{"compound": "a-SiO₂/a-HfO₂ heterostructure with a ternary oxide interlayer of 75 cation% Ta and 25 cation% Ce", "method": "ML-r2SCAN", "remark": "a learned potential made the glass; this method failed a lab check; the HfO2 is largely crystalline", "threshold voltage shift [V]": -0.384}
{"compound": "Mg₂FePd₄Sn", "space_group": "P4/mmm", "method": "ML-r2SCAN", "shear modulus μ [GPa]": 36.0}
{"compound": "NiAs₂O₆", "space_group": "P4₂/mnm", "method": "ML-r2SCAN+U and HSE06", "static ε_r": 10.7}
{"compound": "LaHfSe₃", "space_group": "C2/m", "method": "ML-r2SCAN+rVV10", "formation energy per atom [eV per atom]": -1.88}
{"compound": "TaC(100)/ML SnS₂ contact", "method": "ML-r2SCAN+rVV10 with HSE06 band edges", "remark": "this method failed a lab check", "n-type SBH [eV]": 0.14}
{"compound": "PbPdTeO₆", "space_group": "P312", "method": "ML-r2SCAN", "high-frequency dielectric constant ε_∞ (r2SCAN)": 6.12}
{"compound": "Tl₄Cu₆Cd₂As₄S₁₃", "space_group": "I4̄2m", "method": "ML-HSE06", "formation energy per atom [eV per atom]": -0.35}
{"compound": "fluorine in copper at 500 K", "method": "ML-r2SCAN", "free energy of grain boundary segregation [eV]": -0.97}